Formula; Symmetry; System; Theory; Remark; Result
melt-quenched amorphous Zr85Si8B7; -; -; ML-r2SCAN meta-GGA; a learned potential made the glass; mass density 6.3 g/cm^3
glassy (TeO2)0.55(SiO2)0.45; -; -; ML-r²SCAN with HSE06's shift; "a learned potential made the glass; this method failed a lab check"; estimated Tauc gap energy ET 3.7 eV
amorphous Y0.6Nb0.4O1.16N0.5 on 4H-SiC; -; -; ML-r²SCAN with hybrid band edges; "a learned potential made the glass; this method failed a lab check"; conduction band step from 4H-SiC to Y0.6Nb0.4O1.16N0.5 -0.6 eV
(11-20)-oriented V3LaO9 surface; P63/m, No. 176; -; ML-r2SCAN meta-GGA; -; E_vac − E_VBM 8.2 eV
stack of two RaBr2O6 monolayers; -; -; ML-r²SCAN+rVV10; this method failed a lab check; work of adhesion (Wad) 0.42 J/m2
MoErO4F; P21/c, No. 14; interstitial H (H_i); ML-HSE06 hybrid DFT; "further charges may be stable; 4f levels left out"; ε(0/+1) − Ev 3.8 eV
rhombohedral trifluoride-structured AlF3(11−20)–Ir(111) interface; -; -; ML-r²SCAN+rVV10 with HSE06 band edges; -; n-type Schottky barrier height 2.3 eV
Ti8RhGa7O28; P1, No. 1; -; ML-HSE06 hybrid DFT; -; heat of formation -2.5 eV/atom
ZrCuSn; Pnma; (013) surface; ML-r2SCAN meta-GGA; -; WF 4.2 eV
glassy As43Te6Se51; -; -; ML-r2SCAN meta-GGA; a learned potential made the glass; static dielectric constant 13
Au5Ir3Co2; P4/mmm, No. 123; -; ML-r2SCAN meta-GGA; -; incompressibility 195 GPa
junction between NaSbO3 and SrxPb1−xTiO3 (x = 0.5), pseudomorphic on K0.5Na0.5Ta0.25Nb0.75O3(001); -; -; an ML model of a dielectric-dependent hybrid with spin–orbit coupling; this method failed a lab check; valence band step from Sr0.5Pb0.5TiO3 to NaSbO3 -1.8 eV
SnMgP2; P21/c, No. 14; P self-interstitial (P_i); ML-r²SCAN+rVV10 with HSE06 band edges; further charges may be stable; ε(0/+1) − Ev 0.8 eV
BeAg2GeTe4; I-4, No. 82; -; ML-r2SCAN meta-GGA; -; effective hole mass 0.4 mₑ
1L-HfS2 on a Zn(0001) electrode; -; -; ML-r²SCAN+rVV10; -; Wad (unrelaxed) 0.5 J/m2
CoNi2Er2; I4/mmm, No. 139; -; ML-r2SCAN meta-GGA; -; incompressibility 102 GPa